Estimates, from a fitted model

# ML-estimated band gap [electron volts]; ML-estimated energy of formation [eV atom⁻¹]; ML-estimated thermal conductivity k [W/(cm K)]
Eu₂S₀.₈Se₀.₂O₂, 1.98 -3.0 0.0261
Fe1 K5 O4, 2.20 -1.6 0.0205
Ca2 Cu2 Se5 Zr1, 1.16 -1.4 0.0106
CoSi₃P₂.₉₆Bi₀.₀₄, 1.38 -0.39 0.098
Ba2 In1 La1 S5, 3.00 -2.0 0.0088
Pr₀.₄Nd₁.₆O₃ (space group P3̄m1, trigonal), 4.48 -3.7 0.0209
Al2CuAgO4, 3.01 -2.3 0.075
N4 Pr4 S3, 1.59 -1.8 0.0355